Properties predicted by machine learning for known or invented materials (not simulated directly):

When the Al₃Sc(111)/corundum-structured In₂O₃(0001) interface is calculated with ML-r²SCAN+rVV10 (remark: this method failed a lab check), the W_adh (upper limit 2 × metal surface energy) is 1.7 J/m².
When Ru(0001) on B-ended ScB2(11−21) (aluminium diboride structure) is calculated with ML-r²SCAN+rVV10 (remark: this method failed a lab check), the W_adh (upper limit 2 × metal surface energy) is 5 J/m².
When Zr(0001) on Ta3N5(011) (pseudobrookite structure) is calculated with ML-r²SCAN+rVV10 (remark: this method failed a lab check), the W_adh (upper limit 2 × metal surface energy) is 3.1 J/m².
When the W(110)/Al-terminated Ti₂AlN(0001) interface is calculated with ML-r²SCAN+rVV10 (remark: this method failed a lab check), the W_adh (upper limit 2 × metal surface energy) is 4.6 J/m².